# Output of a DFT surrogate for materials that may not exist (not simulated directly)

Calculations on the (0001) facet of Zn7VMo (space group R3, #146) with ML-r2SCAN yield a surface energy of 1.27 J/m2.
With ML-r2SCAN, we obtain for the (103) surface of Sr3Al2O6 (space group I4/mmm) an adsorption energy of F by r2SCAN of -1.13 eV.